# Machine-learning estimates for possibly hypothetical materials

Crystal & Space group & Method & Remark & Highest-frequency Γ mode without LO–TO splitting [cm^-1] \\
\hline
intermetallic DyBe & Cmcm & ML-r2SCAN meta-GGA & without LO-TO splitting & 490 \\
HfNbSi (hafnium niobium silicide) & Pnma & ML-r2SCAN meta-GGA & without LO-TO splitting & 380 \\
V2Zn2Cd3Sb3O16 & P-1 & ML-r2SCAN meta-GGA & without LO-TO splitting & 767 \\
GeAs2S6 & R3 & ML-r2SCAN+rVV10 & without LO-TO splitting & 414 \\
intermetallic Zr2In5 & P4/mbm & ML-r2SCAN meta-GGA & without LO-TO splitting & 200 \\
K3Li3Mg4Mn2Te6S4 & P21/c & ML-r2SCAN meta-GGA & without LO-TO splitting & 411 \\
BaAgScSe3 (barium silver scandium selenide) & Cmcm & ML-r2SCAN+rVV10 & without LO-TO splitting & 229 \\
K2Sn2O5 (potassium tin oxide) & P2/c & ML-HSE06 hybrid DFT & without LO-TO splitting & 724 \\
SrYHo2Te6Au & Cmcm & ML-r2SCAN+rVV10 & without LO-TO splitting & 173 \\
C7H7CuINO & P212121 & ML-r2SCAN meta-GGA & without LO-TO splitting & 3296 \\
FrCoGaF6 (francium cobalt gallium fluoride) & P21/m & ML-r2SCAN+U & without LO-TO splitting & 580 \\
BaSr3Cu8O12 (barium strontium copper oxide) & Cmmm & ML-PBEsol+U & without LO-TO splitting & 624 \\
La6Lu2ZrMoO17 & P4/nmm & ML-r2SCAN meta-GGA & without LO-TO splitting & 790 \\
Mg3Cu2TeP4O18 & P21 & ML-r2SCANh & without LO-TO splitting & 1210 \\
SrTi(BO3)2 & R-3 & ML-r2SCAN meta-GGA & without LO-TO splitting & 1233 \\
Ba8Ta14WThO48 & P312 & ML-r2SCAN meta-GGA & without LO-TO splitting & 852 \\